Approximate values from a learned model for real and hypothetical materials (not first-principles results).

Within an ML model of the study of a defect (r2SCAN+rVV10, against HSE06's band edges), C incorporated on the S sublattice (C_S) in MoSeS in P-3m1, #164 (remark: further charges may be stable) is found to have a defect's formation energy in mid-gap, under the growth that favours it of 2.62 eV.
Within ML-r2SCAN with HSE06 band edges, a cobalt antisite on the sodium site in trigonal NaCoGe2O6 in P-31m, no. 162 (defect formation energy minimized over growth conditions) (remark: further charges may be stable) is found to have a formation energy with Fermi level in mid gap of 1.27 eV.
Interstitial O in Sr3ZnCd3SeO10 in C2/m (in the growth that favours it most) was studied in ML-r2SCAN with HSE06 band edges (remark: further charges may be stable), where its formation energy with Fermi level in mid gap equals 2.20 eV.
An O interstitial (O_i) in Ba3Hf2O7 in I4/mmm, #139 (in the growth that favours it most) was studied in ML-r2SCAN with HSE06 band edges (remark: further charges may be stable), where its formation energy with Fermi level in mid gap equals 1.30 eV.
Within an ML model of the study of a defect (r2SCAN, against HSE06's band edges), interstitial Co in FeP4 in C2/c (remark: further charges may be stable) is found to have a defect's formation energy in mid-gap, under the growth that favours it of 2.97 eV.
Within ML-r2SCAN with HSE06 band edges, Y incorporated on the Ca sublattice (Y_Ca) in CaGe2Te5 in Pbam, #55 (in the growth that favours it most) (remark: further charges may be stable) is found to have a formation energy with Fermi level in mid gap of 0.30 eV.
Cl on O's site in MgZnO2 in P3m1 was studied in an ML model of the study of a defect (r2SCAN, against HSE06's band edges) (remark: further charges may be stable), where its defect's formation energy in mid-gap, under the growth that favours it equals -0.03 eV.
A titanium antisite on the potassium site in triclinic K12Ti11WS30 in P1, no. 1 (defect formation energy minimized over growth conditions) was studied in ML-r2SCAN+rVV10 with HSE06 band edges (remark: further charges may be stable), where its formation energy with Fermi level in mid gap equals 1.63 eV.
A vacancy on the F sublattice (V_F) in NiF2 in P42/mnm, #136 (in the growth that favours it most) was studied in ML-r2SCAN with HSE06 band edges (remark: further charges may be stable), where its formation energy with Fermi level in mid gap equals 1.54 eV.
La on Ca's site in CaTe2O5 in P21/c (in the growth that favours it most) was studied in ML-r2SCAN with HSE06 band edges (remark: further charges may be stable), where its formation energy with Fermi level in mid gap equals 0.18 eV.
Within ML-r2SCAN with HSE06 band edges, B incorporated on the Ge sublattice (B_Ge) in Cu2HgGeS4 in Pmn21, #31 (in the growth that favours it most) (remark: further charges may be stable) is found to have a formation energy with Fermi level in mid gap of 0.77 eV.
Within ML-r2SCAN with HSE06 band edges, interstitial O in Cs5ReO6 in C2/m (in the growth that favours it most) (remark: further charges may be stable) is found to have a formation energy with Fermi level in mid gap of 1.49 eV.
Within ML-r2SCAN with HSE06 band edges, La incorporated on the Sr sublattice (La_Sr) in Sr2ZnS3 in Pnma, #62 (in the growth that favours it most) (remark: further charges may be stable) is found to have a formation energy with Fermi level in mid gap of -0.41 eV.
An O interstitial (O_i) in CaLa2PtO5 in P4/mbm, #127 (in the growth that favours it most) was studied in ML-r2SCAN with HSE06 band edges (remark: further charges may be stable), where its formation energy with Fermi level in mid gap equals 0.40 eV.
Within ML-r2SCAN with HSE06 band edges, H in an interstitial position (H_i) in Sr2GeTe4 in P21/c, #14 (in the growth that favours it most) (remark: further charges may be stable) is found to have a formation energy with Fermi level in mid gap of 1.56 eV.
Sn on Ga's site in ZnGaAsS in R3m was studied in an ML model of the study of a defect (r2SCAN, against HSE06's band edges) (remark: further charges may be stable), where its defect's formation energy in mid-gap, under the growth that favours it equals 0.67 eV.
H in an interstitial position (H_i) in BaSr2BiI3 in P4/mmm, #123 was studied in an ML model of the study of a defect (r2SCAN, against HSE06's band edges) (remark: further charges may be stable), where its defect's formation energy in mid-gap, under the growth that favours it equals 1.16 eV.
Within ML-r2SCAN with HSE06 band edges, P incorporated on the Si sublattice (P_Si) in langasite-type Ca3Al3NbSi2O14 (in the growth that favours it most) (remark: further charges may be stable) is found to have a formation energy with Fermi level in mid gap of -0.76 eV.
Within ML-r2SCAN+rVV10 with HSE06 band edges, O incorporated on the S sublattice (O_S) in GaS in P63/mmc, #194 (in the growth that favours it most) (remark: further charges may be stable) is found to have a formation energy with Fermi level in mid gap of 0.73 eV.
Sb vacancy in Y3Cu3Sb4 in I-43d (in the growth that favours it most) was studied in ML-r2SCAN with HSE06 band edges (remark: further charges may be stable), where its formation energy with Fermi level in mid gap equals 2.66 eV.
Within ML-r2SCAN with HSE06 band edges, a vacancy on the Se sublattice (V_Se) in Li2LaBeCrGeSe7 in P-1, #2 (in the growth that favours it most) (remark: further charges may be stable) is found to have a formation energy with Fermi level in mid gap of 1.46 eV.
Within ML-r2SCAN with HSE06 band edges, Al incorporated on the Zn sublattice (Al_Zn) in ordered ZnSe0.8S0.2 in R3m, #160 (in the growth that favours it most) (remark: further charges may be stable) is found to have a formation energy with Fermi level in mid gap of -0.21 eV.
Within ML-r2SCAN with HSE06 band edges, Co incorporated on the Mg sublattice (Co_Mg) in Mg2SiO4 in P-3m1, #164 (in the growth that favours it most) (remark: further charges may be stable) is found to have a formation energy with Fermi level in mid gap of 0.51 eV.
Within ML-r2SCAN with HSE06 band edges, Ca incorporated on the Cs sublattice (Ca_Cs) in CsCdP3O9 in Pnma, #62 (in the growth that favours it most) (remark: further charges may be stable) is found to have a formation energy with Fermi level in mid gap of 1.24 eV.
Cl in an interstitial position (Cl_i) in InSb in F-43m, #216 was studied in an ML model of the study of a defect (r2SCAN, against HSE06's band edges) (remark: further charges may be stable), where its defect's formation energy in mid-gap, under the growth that favours it equals 1.73 eV.
Cu on Ge's site in Be2GaGe2P5 in C2221 was studied in an ML model of the study of a defect (r2SCAN, against HSE06's band edges) (remark: further charges may be stable), where its defect's formation energy in mid-gap, under the growth that favours it equals 1.66 eV.
Within ML-r2SCAN with HSE06 band edges, In incorporated on the Ge sublattice (In_Ge) in CaZrGeO5 in P-1, #2 (in the growth that favours it most) (remark: further charges may be stable) is found to have a formation energy with Fermi level in mid gap of 1.34 eV.
Se on Te's site in InSiTe in R-3m (in the growth that favours it most) was studied in ML-r2SCAN+rVV10 with HSE06 band edges (remark: further charges may be stable), where its formation energy with Fermi level in mid gap equals -0.03 eV.
Within ML-r2SCAN with HSE06 band edges, Sc incorporated on the O sublattice (Sc_O) in Ba6SnBi2As6O24 in R-3m, #166 (in the growth that favours it most) (remark: further charges may be stable) is found to have a formation energy with Fermi level in mid gap of 5.01 eV.
Within ML-r2SCAN+rVV10 with HSE06 band edges, O incorporated on the As sublattice (O_As) in BeCdSn2As4 in I-4, #82 (in the growth that favours it most) (remark: further charges may be stable) is found to have a formation energy with Fermi level in mid gap of 3.32 eV.
Li in an interstitial position (Li_i) in BaO in Fm-3m, #225 (in the growth that favours it most) was studied in ML-r2SCAN with HSE06 band edges (remark: further charges may be stable), where its formation energy with Fermi level in mid gap equals -0.14 eV.
H in an interstitial position (H_i) in CdSiP2 in I-42d, #122 (in the growth that favours it most) was studied in ML-r2SCAN with HSE06 band edges (remark: further charges may be stable), where its formation energy with Fermi level in mid gap equals 1.52 eV.